These calculated values have been blurred a little, so none is exact.

In the case of silver-vacancy-assisted migration of silver-site platinum in fcc Ag, the diffusion activation energy from approximate DFT-r2SCAN is 2.2 eV.
In approximate DFT-r2SCAN, the diffusion activation energy associated with gold-vacancy-assisted migration of gold-site manganese in fcc Au is about 1.0 eV.
In approximate DFT-r2SCAN, the diffusion activation energy associated with molybdenum-vacancy-assisted migration of molybdenum-site silver in bcc Mo is 4.05 eV.
With approximate DFT-r2SCAN, the diffusion activation energy for cobalt-vacancy-assisted migration of cobalt-site manganese in hcp Co is 2.38 eV.
As for cobalt-vacancy-assisted migration of cobalt-site vanadium in hcp Co, the diffusion activation energy with approximate DFT-r2SCAN comes out at about 2.41 eV.
System: silver-vacancy-assisted migration of silver-site indium in fcc Ag; functional: approximate DFT-r2SCAN; diffusion activation energy: 0.7 eV.
Property: diffusion activation energy; system: tantalum-vacancy-assisted migration of tantalum-site tungsten in bcc Ta; approximate DFT-r2SCAN value: 4.39 eV.
Our approximate DFT-r2SCAN estimate of the diffusion activation energy for iridium-vacancy-assisted migration of iridium-site ruthenium in fcc Ir is about 4.4 eV.
If approximate DFT-r2SCAN is used for titanium-vacancy-assisted migration of titanium-site silicon in hcp Ti, the resulting diffusion activation energy is about 3.64 eV.
The diffusion activation energy for rhodium-vacancy-assisted migration of rhodium-site zinc in fcc Rh, according to approximate DFT-r2SCAN, is about 3.5 eV.
